| compound | theory | remark | result |
|---|---|---|---|
| Ge–Al–Ti–O glass (30.69 at.% Ge, 2.36 at.% Al, 0.67 at.% Ti and 66.27 at.% O) | ML-r2SCAN | a learned potential made the glass | form. energy -2.2 eV atom⁻¹ |
| β-(In₀.₁₂₅Ga₀.₈₇₅)₂O₃/β-Al₀.₇₅In₀.₅Ga₀.₇₅O₃ heterostructure, pseudomorphic on β-Al₁.₂₅Ga₀.₇₅O₃(010) | an ML model of a dielectric-dependent hybrid+SOC | this method failed a lab check | conduction band offset of β-Al₀.₇₅In₀.₅Ga₀.₇₅O₃ with respect to β-In₀.₂₅Ga₁.₇₅O₃ 0.2 eV |